# Predictions of a model fitted to DFT

Crystal; Symmetry; Theory; Plasma frequency [eV]
Zr2Rh5SnB2; P4/mbm, No. 127; ML-r2SCAN; 3.50